Learned estimates of DFT results (not calculations)

[ML-r2SCAN] HgGe(PO4)2 (C2/m): hole mass = 1.9 m_e
[ML-r²SCAN+rVV10 with HSE06 band edges] Cs8KYZr3Sb8 (C2), W replacing Sb, under the most favorable growth conditions for the defect (remark: further charges may be stable): formation energy with Fermi level in mid gap = 3.8 eV
[ML-r2SCAN] Ni3In2Sn (P6/mmm), (10-12) surface: work function = 4.3 eV
[ML-r2SCAN] Ra2GdPaO6 (Fm-3m), Pa_Ra–Ra_Pa double antisite, charge: 0: energy to exchange two nearby atoms = 5.0 eV